# Surrogate-model predictions for known or invented materials

NH4V(NH3)O(MnO4) (P-3m1) by ML-r2SCAN+U+rVV10 → hole eff. mass 7.2 m0
BaLaTe9As30N3 (Cmm2) by ML-r2SCAN+rVV10 → incompressibility 25.3 GPa